Calculated results with some random noise added

1. monoclinic HfO2, La on Hf's site next to interstitial Cu: approximate HSE06 binding energy of the complex formed via La_Hf(-1) + Cu_i(+2) → La_Hf–Cu_i(+1) 0.46 eV
2. sapphire (Al2O3), N on O's site next to Zr on Al's site: approximate HSE06 transition level below conduction band (-1/-2) -0.01 eV
3. Hf0.5Zr0.5O2 in hafnia's polar orthorhombic form, with Hf and Zr in alternate (001) planes, La on Hf's site next to Mg on Hf's site: approximate HSE06 energy of the -1/-3 transition above the valence band top 2.28 eV
4. α-quartz SiO2 in P3221, Hf in place of one Si atom next to S on the O site: approximate HSE06 (remark: some electrons of Hf_Si–S_O(-2) may be the host's own; the host may rearrange around Hf_Si–S_O(-2)) ε(0/-2) referenced to the valence band edge 6.8 eV
5. rock-salt MgO, B_Mg-F_O complex: approximate HSE06 (remark: B_Mg–F_O can rearrange into a lower defect) binding energy of the complex formed via B_Mg(-1) + F_O(+1) → B_Mg–F_O(0) 1.55 eV
6. AlN in P63mc, interstitial Ga atom with charge +3, wurtzite: approximate r2SCAN migration barrier (within the (0 0 1) plane) 1.32 eV
7. monoclinic ZrO2, nearest-neighbour configuration of Cl substituting for O and a single C atom replacing O: approximate HSE06 (remark: a level of C_O–Cl_O may be missing) -1/-2 ionization level above the VBM 5.44 eV
8. SiC in P63mc, Mg in interstitial configuration carrying total charge +2, 4H: approximate HSE06 energy barrier for diffusion (excluding formation) (within the (0 0 1) plane) 2.53 eV
9. hexagonal La2O3, Al in place of one La atom next to N in place of one O atom: approximate HSE06 (remark: Al_La–N_O(+5) may not be converged; the host may rearrange around N_O(+5); N_O(+5) may not be converged) binding energy of the complex formed via Al_La(0) + N_O(+5) → Al_La–N_O(+5) 1.67 eV
10. B4 ZnO, Si at a Zn site next to substitutional Sn on the Zn sublattice: approximate HSE06 pair binding energy for a Fermi level at the conduction band's bottom 0.29 eV
11. diamond, Sn_C substitutional defect and O occupying one C site side by side: approximate HSE06 neutral complex dissociation energy 3.73 eV
12. wurtzite GaN, S at a N site beside C replacing a Ga atom: approximate HSE06 charge-conserving binding energy for C_Ga(+1) + S_N(+1) + e⁻ → C_Ga–S_N(+1) 1.14 eV